ML estimates for possibly hypothetical materials (not calculations):

ML-HSE06 run on GaLa3O6 [Cmc21] finished: electronic dipole polarizability = 18.3 Å³ per formula unit
ML-r2SCAN+rVV10 and PBEsol+U run on Al2SeTe3Zn [P1] finished: electronic dipole polarizability = 33.3 Å³ per formula unit
ML-r2SCAN+U and HSE06 run on CoLaO5Sr2 [Fmmm] finished: electronic dipole polarizability = 16.6 Å³ per formula unit
ML-r2SCAN run on Ca2N3Ta [C2/c] finished: electronic dipole polarizability = 13.2 Å³ per formula unit
ML-r2SCAN run on Ga2GeB8O5 [I41/acd] finished: electronic dipole polarizability = 24.5 Å³ per formula unit
ML-r2SCAN run on GaLiS4Zn2 [I-42m] finished: electronic dipole polarizability = 21.5 Å³ per formula unit
ML-r2SCAN and HSE06 run on AlN2NaZn [P2/m] finished: electronic dipole polarizability = 7.5 Å³ per formula unit
ML-r2SCAN and r2SCAN+rVV10 run on ClSeTl [Pnma] finished: electronic dipole polarizability = 12.3 Å³ per formula unit